Q: What does ML-r2SCAN with HSE06 band edges give for vanadium at the Sn position in Mg2SnGeP4 (I-4) (remark: further charges may be stable)?
A: The donor level (+/0) above E_v is 0.34 eV.

Q: What does ML-r2SCAN+rVV10 with HSE06 band edges give for vanadium at the Si position in Sr3ZnSi5P8 (Pm) (remark: further charges may be stable)?
A: The donor level (+/0) above E_v is 0.19 eV.

Task: estimate the ML-r2SCAN with HSE06 band edges result for Br at the O position (Br_O) in LuBiO3 (C2/c) (remark: further charges may be stable).
Answer: donor level (+/0) above E_v 3.24 eV

Q: What does ML-DD-RSH-CAM give for O vacancy in La3Ga2CrO9 (P-3m1) (remark: further charges may be stable)?
A: The donor level (+/0) above E_v is 3.57 eV.